Machine-learning estimates for possibly hypothetical materials (not simulated directly).

formula & space group & case & method & remark & result \\
\hline
Al13Fe7Pb(10-10) & P6/mmm & - & ML-r²SCAN+rVV10 & - & work function 4.30 eV \\
YZn2MoO6 & P42/n & (100) surface & ML-r2SCAN meta-GGA & - & VBM depth below vacuum 4.62 eV \\
amorphous As–Sb–Te–Se (12 at.% As, 12 at.% Sb, 17 at.% Te and 59 at.% Se) & - & - & ML-r²SCAN+D3 & a learned potential made the glass & predicted energy gap excluding band tails 1.19 eV \\
PtSe2 monolayer on a VN(100) electrode & - & - & ML-r²SCAN+rVV10 with HSE06 band edges & this method failed a lab check & Schottky barrier to the conduction band 0.52 eV \\
amorphous GaHfOx (Ga:Hf = 65:35) & - & - & ML-r²SCAN+rVV10 & a learned potential made the glass & E-modulus 124 GPa \\
MgGeP2(001)/AgAlO2(10-10) & - & - & ML-r²SCAN+rVV10 with HSE06 band edges & - & ΔEv (film relative to the substrate) 1.51 eV \\
amorphous Hf-Zr-La-O-N (cation ratio Hf:Zr:La = 53:34:13, N/(N+O) = 0.41) & - & - & ML-r²SCAN with HSE06's shift & a learned potential made the glass; this method failed a lab check & predicted Eg (Tauc) 3.27 eV \\
Cs2Hf6O13 & C2/m & neutral vacant O site, at the O-rich extreme & ML-r2SCAN meta-GGA & - & formation energy 6.46 eV \\